ML estimates for real and hypothetical materials (not calculations)

compound & space group & case & method & remark & result \\
\hline
Sr$_{2}$GeO$_{4}$ & Pbam & germanium-on-strontium antisite, in the growth that favours it most & ML-r2SCAN with HSE06 band edges & further charges may be stable & ΔH$_{f}$ (E$_{F}$ = E$_{VBM}$ + E$_{g}$/2) 0.74 eV \\
interface between amorphous P$_{0.8}$Tb$_{0.2}$O$_{2.3}$ and 4H-SiC & - & - & ML-r2SCAN with hybrid band edges & a learned potential made the glass; this method failed a lab check; 4f levels left out & E$_{c}$(insulator) - E$_{c}$(semiconductor) 4.21 eV \\
Sr$_{3}$In$_{4}$Al$_{2}$ & Cm & - & ML-r²SCAN & - & predicted VBM–CBM gap 0.00 eV \\
single-layer ZrSe$_{2}$/TiC(100) & - & - & ML-r2SCAN+rVV10 with HSE06 band edges & this method failed a lab check & n-type barrier height 0.25 eV \\
Gd$_{4}$O$_{3}$(NdO$_{3}$)$_{2}$ & P2$_{1}$/c & - & ML-r²SCAN & without LO-TO splitting & highest Γ-point phonon frequency 655 cm^-1 \\
AlSb/In0.75Al0.0625Ga0.1875As0.875Sb0.125 on InAs(110) & - & - & ML-HSE06+SOC & this method failed a lab check & E$_{c}$(second layer) - E$_{c}$(first layer) -1.26 eV \\
Ti4Y3P8 & C2/m & - & ML-LDA & - & predicted VBM–CBM gap 0.00 eV \\
glassy In–Se (46 at.% In and 54 at.% Se) & - & - & ML-r2SCAN+rVV10 & a learned potential made the glass & tensile modulus 37.7 GPa \\
In$_{0.25}$Al$_{0.75}$As$_{0.4375}$Sb$_{0.5625}$/AlAsP (P fraction 0.8125) on a (001) In$_{0.5}$Al$_{0.5}$As substrate & - & - & ML-HSE06+SOC & this method failed a lab check & E$_{c}$(second layer) - E$_{c}$(first layer) -0.67 eV \\
InGaAs$_{2}$(001) [zincblende (100)] grown on Zn$_{2}$SnO$_{4}$(001) [spinel (100)] & - & - & ML-r2SCAN+rVV10 with HSE06 band edges & - & E$_{v}$(film) - E$_{v}$(substrate) 2.45 eV \\
MnCdP4O12 & C2/c & - & ML-r2SCAN+U and HSE06 & - & static dielectric constant κ 6.24 \\
glassy Al-Ti-O-N (cation ratio Al:Ti = 95:5, N/(N+O) = 0.5) & - & - & ML-r2SCAN+rVV10 & a learned potential made the glass & energy of formation -2.23 eV/atom \\
amorphous Lu0.9P0.1O1.6 on monolayer MoS2 & - & - & ML-r2SCAN with hybrid band edges & a learned potential made the glass; this method failed a lab check & E$_{c}$(insulator) - E$_{c}$(semiconductor) 3.30 eV \\
ZnThO$_{3}$ & R$\bar{3}$ & oxygen vacancy (V$_\text{O}$) diffusion, ion charge: -2, path: the easiest & ML-HSE06 on a learned potential's paths & - & migration barrier E$_{m}$ 0.49 eV \\
Sr$_{0.5}$Ca$_{0.5}$TiO$_{3}$/YScO$_{3}$ on a (001) SrSnO$_{3}$ substrate & - & - & an ML model of a dielectric-dependent hybrid+SOC & this method failed a lab check & E$_{c}$(second layer) - E$_{c}$(first layer) 2.82 eV \\
Y$_{4}$AsS$_{2}$ & Cmcm & - & ML-r2SCAN+rVV10 & - & modulus of rigidity (G) 43.3 GPa \\